W(110) in contact with ZnTiO3(10−14) was studied in ML-r2SCAN+rVV10 (remark: this method failed a lab check), where its interfacial cleavage energy equals 2.08 J m⁻².

Within ML-HSE06, interstitial Cu in TlCuPuS3 (space group Cmcm) (remark: further charges may be stable) is found to have a charge-state transition level (+1/0) referenced to the VBM of 1.14 eV.

amorphous silicon aluminum oxynitride (Al/(Si+Al) = 0.07, N/(N+O) = 0.18) was studied in ML-r2SCAN with HSE06's shift (remark: a learned potential made the glass; this method failed a lab check), where its estimated Tauc gap equals 6.01 eV.

Within ML-r2SCAN+rVV10, CaSO4(100) [Cmcm] with a RuB2(100) [Pmmn] overlayer (remark: this method failed a lab check) is found to have a work of separation (WoS) of 0.48 J m⁻².

double-layer SiAs2S6 was studied in ML-r2SCAN+rVV10 (remark: this method failed a lab check), where its reversible work of separation per unit interface area equals 0.258 J m⁻².

Ba1 Bi3 Hf1 P6 Zr7 (space group Cmcm, no. 63) was studied in ML-r2SCAN, where its enthalpy of formation equals -1.22 eV/atom.

AlPd15Cu4 (space group P4/mmm) was studied in ML-r2SCAN, where its incompressibility equals 181 GPa.

Within ML-r2SCAN with HSE06 band edges, a Va(Mg) center in F5 In1 Mg1 (space group C2221, no. 20) (remark: further charges may be stable) is found to have an acceptor ionization energy (0/-1) of 2.42 eV.